Estimated by a model fitted to DFT

{"compound": "diamond-type C(001)–Cu3Au(111) interface", "method": "estimated r²SCAN+rVV10", "remark": "this method failed its lab check", "work of separation [J/m²]": 2.32}
{"compound": "orthorhombic ScAlO3(100)/SiO2(001) (I-42d) stack", "method": "estimated r²SCAN+rVV10", "work of separation [J/m²]": 2.57}